The ML-estimated energy gap of BaSmCuTe3 equals 1.27 eV.
The ML-estimated energy gap of NdCuOSe equals 2.43 eV.
The ML-estimated energy gap of Cu6PBrO5 equals 2.65 eV.
The ML-estimated energy gap of Ca2Ni(ClO)2 equals 1.28 eV.
The ML-estimated energy gap of Tl4SiP2Rh3S9 equals 1.80 eV.
The ML-estimated energy gap of SnTeBaS equals 1.49 eV.
The ML-estimated energy gap of Ge2Mo4N6O25 equals 3.18 eV.